Estimated by a model fitted to DFT

[surrogate DFT-HSE06] rutile TiO2, Se_O-Fe_Ti: binding energy (Fe_Ti^0 + Se_O^4+ ⇌ (Fe_Ti–Se_O)^4+, > 0 is attractive) = 0.58 eV
[ML-DFT-HSE06] GaAs, F_i-Mo_Ga: binding energy (E_F at midgap, > 0 is attractive) = 0.6 eV
[surrogate DFT-HSE06] alpha-quartz SiO2 [P3221, #154], O_i-Sr_Si: binding energy (Sr_Si^+ + O_i^0 ⇌ (Sr_Si–O_i)^+, > 0 is attractive) = 2.72 eV
[ML-DFT-HSE06] CuAu-I ordered InGaAs2 [P-4m2], Sr on In's site next to interstitial N, an ordered alloy: binding energy (Sr_In^- + N_i^+ ⇌ (Sr_In–N_i)^0, > 0 is attractive) = 0.66 eV
[ML-DFT-HSE06] corundum (Al2O3), Mg_Al-Li_Al: binding energy (Li_Al^2- + Mg_Al^- ⇌ (Li_Al–Mg_Al)^3-, > 0 is attractive) = -0.99 eV
[estimated DFT-HSE06] InP, Cl_i-I_P: binding energy (I_P^2+ + Cl_i^- ⇌ (I_P–Cl_i)^+, > 0 is attractive) = 0.82 eV
[surrogate DFT-HSE06] baddeleyite (ZrO2), interstitial vanadium atom complexed with indium incorporated on the zirconium sublattice: binding energy (In_Zr^- + vanadium_i^0 ⇌ (In_Zr–vanadium_i)^-, > 0 is attractive) = 0.27 eV
[ML-estimated DFT-HSE06] GaN, O_i-C_Ga: binding energy (C_Ga^+ + O_i^2- ⇌ (C_Ga–O_i)^-, > 0 is attractive) = 2.44 eV
[ML-estimated DFT-HSE06] polar orthorhombic HfO2 [Pca21, #29], Sc_Hf-Lu_Hf: binding energy (neutral pair from neutral constituents, > 0 is attractive) = 0.83 eV
[surrogate DFT-HSE06] zinc-blende GaP [F-43m], As on P's site next to Y on Ga's site: binding energy (E_F at the CBM, > 0 is attractive) = -0.05 eV
[ML-predicted DFT-HSE06] monoclinic Ga2O3, La_Ga-Cd_Ga: binding energy (E_F at the CBM, > 0 is attractive) = 0.06 eV
[estimated DFT-HSE06] rutile SnO2 [P42/mnm, #136], Mg_Sn-Mg_Sn: binding energy (neutral pair from neutral constituents, > 0 is attractive) = 1.73 eV
[ML-estimated DFT-HSE06] C-type Y2O3, Y_i-Ni_i: binding energy (neutral pair from neutral constituents, > 0 is attractive) = 0.88 eV
[estimated DFT-HSE06] sinoite (Si2N2O), K_Si-As_N: binding energy (neutral pair from neutral constituents, > 0 is attractive) = 3.04 eV
[ML-predicted DFT-HSE06] diamond cubic Si [Fd-3m], As on Si's site next to interstitial vanadium (V, which isn't a vacancy): binding energy (As_Si^+ + vanadium_i^0 + e⁻ ⇌ (As_Si–vanadium_i)^0, > 0 is attractive) = 0.49 eV
[estimated DFT-HSE06] beta-Si3N4 [P63/m, #176], Na_i-Ga_N: binding energy (Ga_N^+ + Na_i^+ ⇌ (Ga_N–Na_i)^2+, > 0 is attractive) = -0.17 eV
[ML-predicted DFT-HSE06] Ge, N_Ge-Be_Ge: binding energy (E_F at the CBM, > 0 is attractive) = 0.22 eV
[ML-estimated DFT-HSE06] HfSiO4 [I41/amd], P on Si's site next to Sn on Hf's site: binding energy (P_Si^+ + Sn_Hf^0 ⇌ (P_Si–Sn_Hf)^+, > 0 is attractive) = 0.05 eV
[estimated DFT-HSE06] 4H-SiC [P63mc, #186], C_i-Ti_Si: binding energy (E_F at the CBM, > 0 is attractive) = 1.39 eV
[ML-estimated DFT-HSE06] c-In2O3, Ti_In-O_In: binding energy (O_In^+ + Ti_In^+ ⇌ (O_In–Ti_In)^2+, > 0 is attractive) = 0.28 eV
[ML-DFT-HSE06] MgO, Lu_Mg-Fe_Mg: binding energy (neutral pair from neutral constituents, > 0 is attractive) = 1.15 eV
[ML-predicted DFT-HSE06] cubic diamond (C), Fe_i-O_C: binding energy (neutral pair from neutral constituents, > 0 is attractive) = 4.48 eV
[ML-predicted DFT-HSE06] cuprite Cu2O, Na_i-Re_Cu: binding energy (Re_Cu^2+ + Na_i^+ ⇌ (Re_Cu–Na_i)^3+, > 0 is attractive) = -1.08 eV
[ML-DFT-HSE06] zinc-blende GaSb [F-43m], C on Ga's site next to F on Sb's site: binding energy (C_Ga^+ + F_Sb^- ⇌ (C_Ga–F_Sb)^0, > 0 is attractive) = 1.19 eV